Estimates from a network trained on simulations for possibly hypothetical materials (not first-principles results).

According to ML-r²SCAN+U and HSE06, monoclinic Zn<sub>3</sub>Be<sub>2</sub>SmAcO<sub>7</sub> (space group Cc) has a static ε<sub>r</sub> of 16.7. According to ML-r²SCAN and HSE06, monoclinic PaScSr<sub>2</sub>O<sub>6</sub> (space group P2<sub>1</sub>/c) has a static ε<sub>r</sub> of 20.2. According to ML-r²SCANh, RaAg2GeSe4 (space group I-42m) has a static ε<sub>r</sub> of 11.0. According to ML-r²SCAN+rVV10, monoclinic Ga<sub>5</sub>In<sub>3</sub>ScP<sub>7</sub> (space group C2/m) has a static ε<sub>r</sub> of 26.6.